Estimated by a model fitted to DFT

* film of Ti2GaN(10-11) [P63/mmc] on NbB2(0001) [P6/mmm]: ML-estimated r2SCAN+rVV10 work of separation 4.2 J m-2